Neural-network predictions for known or invented materials

According to ML-DFT-r2SCAN, the (100) surface of Au5GaSn2 [I4/mcm] has a surface energy of 0.52 J/m².